Estimates, from a fitted model

# ML-estimated ΔH_f [eV/atom]; ML-estimated volume per atom [Å³/atom]; ML-estimated thermal conductivity k [W/(m K)]
K0.7Li15.72Si4: -0.23 17.16 1.7
rubidium copper ruthenium fluoride Rb7Cu7RuF25: -2.4 15.06 1.3
ScAlFe2: -0.34 14.30 15
Na2Tl3FeH2S5: -0.58 22.2 0.64
La3Fe11 intermetallic: 0.00 16.46 9
cesium rubidium erbium chloride Cs2RbErCl6: -2.5 35.4 0.69
cesium praseodymium oxide CsPrO2: -2.8 20.4 1.7
ytterbium niobium telluride Yb3NbTe7: -1.1 29.2 0.62
cerium nitride Ce2N17: 0.11 14.45 3.2
lanthanum nickel germanide LaNiGe2 [Cmcm, #63]: -0.78 19.23 18
Te3Ga13: -0.19 23.9 12
holmium niobium oxide Ho7Nb3O18: -3.6 12.93 1.3
Zn2SO3: -1.6 13.64 2.9
FeGeIr2: -0.21 13.71 16
KH2ClO: -1.5 16.40 1.4
BiO0.2Se0.8I: -0.45 30.9 0.56